- rhombohedral Cr₃Al₂AuSe₈ (#160): ML-HSE06 predicted bandgap 1.0 eV
- orthorhombic Os₂Si₃ (#60), P substituting for Si (P_Si): ML-DD-RSH-CAM (remark: further charges may be stable) (0/-1) charge transition level above the VBM 1.4 eV
- tetragonal AlInP₂ (#115), Ni substituting for In (Ni_In): ML-r2SCAN with HSE06 band edges (remark: further charges may be stable) (0/-1) charge transition level above the VBM 0.8 eV
- triclinic Zr₃Rh₈S₁₃ (#2): ML-r2SCAN+rVV10 predicted bandgap 0.0 eV
- triclinic Nb₂AsPO₁₀ (#2): ML-r2SCAN shear modulus of elasticity 54 GPa
- In₀.₂₅Al₀.₃₇₅Ga₀.₃₇₅N/ZnO interface, strained to Al₀.₀₆₂₅Ga₀.₉₃₇₅N (0001): ML-HSE06 + SOC (remark: this method failed a lab check) conduction band offset of ZnO with respect to In₀.₂₅Al₀.₃₇₅Ga₀.₃₇₅N -0.1 eV
- hexagonal CrSb(101̄0) with a trigonal Ti₂O(011̄1) overlayer: ML-r2SCAN+rVV10 (remark: this method failed a lab check) work of separation 2.2 J/m2
- P6/mmm LaCu2(10-10) on P63/mmc MoSe2(0001): ML-r2SCAN+rVV10 with HSE06 band edges (remark: this method failed a lab check) electron barrier height 0.5 eV
- CoNb3S6 (R-3): ML-r2SCAN formation energy from the elements -1.1 eV/atom
- ML GaS contacted by HfN(100): ML-r2SCAN+rVV10 with HSE06 band edges (remark: this method failed a lab check) electron barrier height 0.6 eV
- In₀.₈₇₅Ga₀.₁₂₅As/GaAs₀.₀₆₂₅Sb₀.₉₃₇₅ interface, strained to MgSe (001): ML-HSE06 + SOC (remark: this method failed a lab check) conduction band offset of GaAs₀.₀₆₂₅Sb₀.₉₃₇₅ with respect to In₀.₈₇₅Ga₀.₁₂₅As 1.0 eV
- monoclinic Ti₂In₂O₇ (401) surface (#12), from the bulk band edges: ML-HSE06 ionization potential (IP) 8.5 eV
- trigonal Ag₃In₄Cd₄P₃Se₁₉ (#144): ML-HSE06 predicted bandgap 1.8 eV
- hexagonal Ni₃BaGe₂ (202̄1) surface (#191): ML-r2SCAN E_vac − E_F 3.1 eV
- I4/mmm In(101) on P-31m CdAs2O6(10-10): ML-r2SCAN+rVV10 with HSE06 band edges (remark: this method failed a lab check) electron barrier height 0.2 eV
- W5Re2C7 (Amm2), neutral C vacancy, C-rich: ML-PBEsol E_form 2.5 eV
- monoclinic InCdICl₂ (#11): ML-r2SCAN+rVV10 predicted bandgap 2.8 eV
- β-Al₁.₂₅In₀.₂₅Ga₀.₅O₃/β-In₀.₂₅Ga₁.₇₅O₃ interface, strained to β-AlGaO₃ (2̄01): an ML model of a dielectric-dependent hybrid + SOC (remark: this method failed a lab check) valence band offset of β-Al₁.₂₅In₀.₂₅Ga₀.₅O₃ with respect to β-In₀.₂₅Ga₁.₇₅O₃ -0.3 eV
- a-Sn₂₄.₈Mg₆.₉Sc₄.₇O₆₃.₆: ML-r2SCAN (remark: a learned potential made the glass) static relative permittivity ε_r 14
- monoclinic AlScCaSiO₆ (#14): ML-r2SCAN predicted bandgap 5.3 eV
- Al₀.₅₆₂₅Ga₀.₄₃₇₅As₀.₈₇₅P₀.₁₂₅/AlAs₀.₅P₀.₅ interface, strained to Ge (110): ML-HSE06 + SOC (remark: this method failed a lab check) conduction band offset of AlAs₀.₅P₀.₅ with respect to Al₀.₅₆₂₅Ga₀.₄₃₇₅As₀.₈₇₅P₀.₁₂₅ -0.3 eV
- tetragonal CuPtLaGe₂ (#129): ML-r2SCAN K_0 119 GPa
- monoclinic Ag₂RbAsSeS₃ (#8): ML-r2SCAN electron band mass 0.3 m_0
- monoclinic Cr₇Rb₃O₁₂ (#12): ML-DD-r2SCANH with spin-orbit coupling predicted bandgap 4.5 eV
- interface between La₃Au and amorphous HfSiO₄: ML-r2SCAN (remark: a learned potential made the glass) work per unit area to separate the interface without relaxation 2.7 J/m2
- cubic AuZr₃ (#223): ML-PBEsol + SOC electrical resistivity at 300 K 53 μΩ·cm
- Th3BiN (Pm-3m), Th migration by the interstitial mechanism, charge: 2, path: the easiest: ML-HSE06 on a learned potential's paths migration energy 0.4 eV
- ScGa3 on AlAs(110): ML-r2SCAN areal energy density of the interface 0.5 J/m2
- cubic Li₃SiH₆ (100) surface (#229): ML-r2SCAN ionization potential (IP) 4.4 eV
- Sc(0001)/Pb-ended PbTiO₃(100) (tetragonal perovskite type): ML-r2SCAN+rVV10 (remark: this method failed a lab check) work of separation 1.9 J/m2
- I-42m Zr3GeO8(101) on I4/mmm Ba4As2O(001): ML-r2SCAN+rVV10 (remark: this method failed a lab check) work of separation 1.5 J/m2
- hexagonal IrAlNb₂ (101̄0) surface (#194): ML-r2SCAN E_ad of S using r²SCAN -3.0 eV